# Approximate values from a learned model for known or invented materials

Crystal, Space group, Method, Average electron effective mass [m_e]
ordered Mg3SnS0.5Te0.5, "Fm-3m, no. 225", ML-r²SCAN, 0.180
Ba8N8Ni3Zn, "P4/nmm, no. 129", ML-r²SCAN, 1.86
Ba4S5Sn, "I4/m, no. 87", ML-r²SCAN+rVV10, 0.44
P9H7N3OS, P-1, ML-r²SCAN+rVV10, 2.9
LaOSbZn, "P4/nmm, no. 129", ML-r²SCAN, 0.232
CoGeNiO4, "P-3m1, no. 164", ML-r²SCAN+U, 0.36
BiCsLi2, "P-3m1, no. 164", ML-r²SCAN+rVV10, 0.166
La2Na24O18Sr3, "P63mc, no. 186", ML-r²SCAN, 0.47
Cu2FH3O3, "C2/m, no. 12", ML-r²SCAN, 4.8
CaCoCu2S6Sc2, "P2/m, no. 10", ML-r²SCAN, 3.0
AgCs2Cu3Te4Tl2, "Cm, no. 8", ML-r²SCAN+rVV10, 0.35
BBiS4Sn, "P21, no. 4", ML-r²SCAN+rVV10, 0.61
ClCsHI, "Pca21, no. 29", ML-r²SCAN+rVV10, 0.43
O9PPt2V, "R3m, no. 160", ML-r²SCAN+U, 2.8
O8Pd3Sn, "P3m1, no. 156", ML-r²SCAN, 1.48
C2CaCuO6, "C2/c, no. 15", ML-r²SCAN, 18.8
C14H16O2Pd, C2221, ML-r²SCAN+rVV10, 6.2
Ag2C2CaO6, "P-3, no. 147", ML-r²SCAN+rVV10, 0.65
CoInMo2O10Rb2, "Pm, no. 6", ML-r²SCAN, 14.7
ordered Cs0.25K0.75MgF3, "Cmcm, no. 63", ML-r²SCAN+rVV10, 0.54
ordered Cd0.5Hg0.5SnGe2O6, "R3, no. 146", ML-r²SCAN, 0.93
AuBaScTe3, "P21/m, no. 11", ML-r²SCAN+rVV10, 0.45
Sm6H15CdN9O3, Cc, ML-r²SCAN+rVV10, 0.68
LaY2ScSe6, R3, ML-r²SCAN+rVV10, 2.17
Ba2LaNiTe6F3, P-1, ML-r²SCAN, 0.60
ZnN2F2, P-3m1, ML-r²SCAN, 0.80
SrPb2HgCl8, Pmmm, ML-r²SCAN, 0.79
Mn3Na4Nb3O16Sb2, "Cm, no. 8", ML-r²SCAN+U, 2.21
BiO3Y, "P63/mmc, no. 194", ML-r²SCAN+rVV10, 0.54
NaPS2, "Cc, no. 9", ML-r²SCAN+rVV10, 0.89
Rb2NaEuCl6, Fm-3m, ML-r²SCAN+rVV10, 7.8
F6MgRbRh, "Imma, no. 74", ML-r²SCAN, 2.8